ML estimates for real and hypothetical materials

| formula | symmetry | functional | density [g/cm³] |
|---|---|---|---|
| strontium manganese hydride (SrMnH9) | P6_3/mmc | ML-r²SCAN | 2.8 |
| Ru2Nb3Co4CuSi5 | I-4m2 | ML-r²SCAN | 7.8 |
| Ga-Rh-Cu compound Ga4RhCu3 | R-3m | ML-r²SCAN | 8.6 |
| manganese zinc germanide (Mn2Zn6Ge) | C2/m | ML-r²SCAN | 7.3 |
| GeAs2Te5 | Pnma | ML-r2SCAN+rVV10 | 5.6 |
| Ag5 S6 Te1 | C2/m | ML-r²SCAN | 6.1 |
| Y-Mg-In compound Y4Mg3In | R-3m | ML-r²SCAN | 4.1 |
| InGaFeAu4 | P3m1 | ML-r²SCAN | 13 |